At the ML-DFT (r2SCAN) level, Ca2Gd3O13Sc3Ta2 in No. 2 (evaluated at temperature T = 300 K) shows an isotopically pure lattice thermal conductivity of 4 W/(m K).